Machine-learning estimates, not calculations

formula; symmetry; case; method; kinetic barrier to long-range diffusion [eV]
MgO; Fm-3m; substitutional Se on the O sublattice diffusing with a O vacancy in the +2 charge state, rock-salt; surrogate HSE06; 3.18